orthorhombic NaTl2Br3(010) surface (Immm), from the bulk band edges
functional: ML-r²SCAN+rVV10
ionisation energy: 5.68 eV

film of Rh (001) on VC (001) (rock salt type)
functional: ML-r²SCAN+rVV10
remark: this method failed a lab check
W_sep: 3.85 J m⁻²